Neither calculated nor measured, every value below is a machine-learned model's estimate of what the named method would find. Some random noise has been added.

With exchange and correlation described by ML-HSE06, the pair binding energy (neutral charge states, negative if unbound) for a pair of adjacent defects in bixbyite In2O3 comprising an interstitial S atom and Mn substituting for In is 1.5 eV.
Applied to interstitial Au at the interface of SiGe(001) with an overlayer of ZrVSi (relaxed from COD 9008332) (remark: an idealized interface), ML-r2SCAN gives the bulk-to-interface transfer energy (dopant energy at the best interface site minus that in the semiconductor) as -2.13 eV.
Going by ML-HSE06, the binding energy (neutral pair relative to its separate neutral parts, positive if bound) for a complex of Bi occupying one O site and the O monovacancy at nearest-neighbour separation in quartz-type GeO2 should be 2.4 eV.
Result for a pair of adjacent defects in WS2 (P63/mmc) comprising Ge substituting for W and a single Pd interstitial, ML-HSE06 level, association energy (energy released on pairing, with all species neutral): 1.14 eV.
Within the ML-r2SCAN approximation, the segregation energy (final minus initial energy as the dopant leaves the semiconductor interior for the best interface site) for Mg on the Si sublattice at the interface between ScNi (relaxed from COD 1523178) and Si(001) (remark: an idealized interface) takes the value -3.1 eV.
Entry for a complex of F at an interstitial site and one Ba atom in place of a host Si atom at nearest-neighbour separation in Si (Fd-3m): ML-HSE06 binding energy (separated minus paired, all defects neutral) = about 1.9 eV.
Entry for an interstitial Al atom at the junction of Pd (fcc) and Si(110) (remark: an idealized interface): ML-r2SCAN segregation energy (final minus initial energy as the dopant leaves the semiconductor interior for the best interface site) = -3.4 eV.
Entry for a single S atom replacing O directly beside Au at an interstitial site in tetragonal SrTiO3: ML-HSE06 neutral-pair binding energy (positive when the pair is more stable than its separate neutral parts) = about 0.8 eV.
The value we adopt for the ML-HSE06 neutral binding energy (referenced to the two isolated neutral defects, positive if pairing is favoured) of In0.5Ga0.5As, with In and Ga in alternate (001) planes (the real alloy is mostly random) with Br occupying one As site sitting right next to an interstitial Fe atom is 0.2 eV.
